Estimates from a network trained on simulations for known or invented materials (not simulated directly):

We ran ML-r2SCAN+rVV10 with HSE06 band edges on Pnma NdScO3(001) on P-62m NaO(10-10) (remark: 4f levels left out) and found that its valence band step from NaO to NdScO3 is -0.14 eV.

When PbTe(111) (Fm-3m) on AlNbO4(20-1) (C2/m) is calculated with ML-r2SCAN+rVV10 with HSE06 band edges, the valence band step from AlNbO4 to PbTe is 2.73 eV.

We ran ML-r2SCAN+rVV10 with HSE06 band edges on KLaTe2(10-11) (R-3m) on C(100) (Fd-3m) and found that its valence band step from C to KLaTe2 is 0.42 eV.

When BaZnOS(110) (Cmcm) on SrTiO3(110) (Pm-3m) is calculated with ML-r2SCAN+rVV10 with HSE06 band edges, the valence band step from SrTiO3 to BaZnOS is 1.67 eV.